Approximate values from a learned model for materials that may not exist (not simulated directly)

Calculations on C16Y6O10Al2 in I4_122 with ML-r2SCAN+rVV10 yield an elastic constant (C66) of 51.9 GPa.
Calculations on InGe2 in Cmcm with ML-r2SCAN yield an elastic constant (C66) of 27.9 GPa.
Calculations on K2PtP2 in Cmcm with ML-r2SCAN+rVV10 yield an elastic constant (C66) of 9.5 GPa.
With ML-r2SCAN, we obtain for La2MgInN in P4/mmm an elastic constant (C66) of 45.0 GPa.
With ML-r2SCAN+rVV10, we obtain for CsInCu2S6 in P2_1/c an elastic constant (C66) of 16.1 GPa.
With ML-r2SCAN+rVV10, we obtain for La3GeRh in Cmcm an elastic constant (C66) of 18.5 GPa.
With ML-r2SCAN, we obtain for CuP7 in I41/acd an elastic constant (C66) of 34.6 GPa.
Calculations on La4PCS2 in P2/m with ML-r2SCAN yield an elastic constant (C66) of 48.7 GPa.
Calculations on SrY2MnN4 in Cmcm with ML-r2SCAN yield an elastic constant (C66) of 70.0 GPa.
With ML-r2SCAN+rVV10 and r2SCAN, we obtain for ZrTiCr2W6S6 in Pm an elastic constant (C66) of 79.2 GPa.
With ML-r2SCAN, we obtain for Mn4Ir2GaSi in C2/m an elastic constant (C66) of 104.8 GPa.
Calculations on SrSb2O6 in P4/mmm with ML-r2SCAN yield an elastic constant (C66) of 109.0 GPa.
Calculations on AgMo5O13 in P2_1 with ML-r2SCAN+U yield an elastic constant (C66) of 52.0 GPa.
Calculations on LaFeCu in P4/nmm with ML-r2SCAN yield an elastic constant (C66) of 28.1 GPa.
With ML-r2SCAN+U, we obtain for PbTb2Co2O7 in C2/m an elastic constant (C66) of 68.8 GPa.
With ML-r2SCAN, we obtain for BaCe3CoC12 in Pmmm an elastic constant (C66) of 61.6 GPa.